* CsCa2Br5 (P21/c): ML-r²SCAN+rVV10 mean phonon frequency 106 1/cm
* ordered BaTe0.2S0.8 (Immm): ML-r²SCAN+rVV10 mean phonon frequency 120 1/cm
* B7Ba5O27PSb6 (C2221): ML-r2SCAN mean phonon frequency 461 1/cm
* Cr9Co5Ge2N6 (P-31m): ML-r2SCAN mean phonon frequency 303 1/cm
* O5Ra3Sc2Se (P4/mmm): ML-r2SCAN mean phonon frequency 243 1/cm
* SnAc2O4 (Imma): ML-r2SCAN mean phonon frequency 231 1/cm
* Ba2NiOS6Sn2 (P-421m): ML-r2SCAN mean phonon frequency 200 1/cm
* Pd7Ru2Sc2Sn (P1): ML-r2SCAN mean phonon frequency 149 1/cm
* In4MgO8Sr (R3m): ML-r2SCAN mean phonon frequency 314 1/cm
* HfS3SeSn (P-1): ML-r²SCAN+rVV10 mean phonon frequency 182 1/cm
* HgCaSn(PO4)2 (P-1): ML-r²SCAN+U mean phonon frequency 437 1/cm
* Ca2HfO6W (P21/c): ML-r²SCAN+U mean phonon frequency 326 1/cm